Rough figures, taken from calculations and perturbed at random.

Going by approximate HSE06, the transition level above valence band (+1/-3) for Ga_{Hf}-C_{O} in ordered Hf0.5Zr0.5O2 (Pc, No. 7, an ordered alloy) should be about 3.75 eV.
System: F on O's site next to a vacancy of Ga in beta-Ga2O3 (C2/m); functional: approximate r2SCAN; transition level above valence band (-1/-2): 1.43 eV.
In the approximate HSE06 description of B on Al's site next to a vacancy of Al in wurtzite AlN (P63mc) (remark: B_Al–v_Al can rearrange into a lower defect), the transition level above valence band (0/-1) is 2.03 eV.
In the case of V_{Al}-Si_{Al} in AlN, the transition level above valence band (-1/-2) from approximate PBE0 is about 2.29 eV.
The transition level above valence band (-5/-6) that approximate PBE0 assigns to Ti_{Hf}-N_{O} in ferroelectric orthorhombic HfO2 (remark: some electrons of N_O–Ti_Hf(-6) may be the host's own; N_O–Ti_Hf(-6) may not be converged) is 6.4 eV.
Result for Y_{Zr}-Mg_{Hf} in ordered Hf0.5Zr0.5O2 (Pc, No. 7, an ordered alloy), approximate HSE06 level, transition level above valence band (-1/-3): 1.6 eV.
Turning to F on O's site next to Hf on Al's site in α-Al2O3 (R-3c), the approximate PBE0 transition level above valence band (+1/0) amounts to 6.46 eV.
Result for Mg on Hf's site next to a vacancy of O in monoclinic HfO2 (P21/c), approximate r2SCAN level, transition level above valence band (-1/-2): about 4.07 eV.
For Y_{Zr}-N_{O} in ordered Hf0.5Zr0.5O2 (Pc, No. 7, an ordered alloy) (remark: the host may rearrange around N_O–Y_Zr(+6); N_O–Y_Zr(+6) may not be converged; the host may rearrange around N_O–Y_Zr(+4); N_O–Y_Zr(+4) may not be converged), the transition level above valence band (+6/+4) expected from approximate HSE06 is 0.43 eV.
The approximate r2SCAN functional places the transition level above valence band (+1/0) for the Ca_{Ga} defect in beta-Ga2O3 (C2/m, No. 12) at about -0.84 eV.
The approximate HSE06 number for the transition level above valence band (+1/-1) of the F_{O} defect in MgO (remark: at or just beyond a band edge in HSE06) is about 6.68 eV.
